ML-HSE06 predicts that a-Si<sub>0.79</sub>Mg<sub>0.21</sub>O<sub>0.952</sub>N<sub>0.559</sub> (remark: a learned potential made the glass) has an estimated band gap including tail states of 4.40 eV.

ML-r2SCAN gives amorphous 76.5SiO<sub>2</sub>·13Ta<sub>2</sub>O<sub>5</sub>·10.5Al<sub>2</sub>O<sub>3</sub> (remark: a learned potential made the glass) an estimated band gap including tail states of 3.81 eV.

ML-r²SCAN+D3 predicts that a-Ge<sub>17</sub>Sb<sub>8</sub>S<sub>75</sub> (remark: a learned potential made the glass) has an estimated band gap excluding tail states of 2.19 eV.

ML-HSE06 gives amorphous 41.9SiO<sub>2</sub>·41.9MgO·16.3Ta<sub>2</sub>O<sub>5</sub> (remark: a learned potential made the glass) an estimated band gap including tail states of 5.14 eV.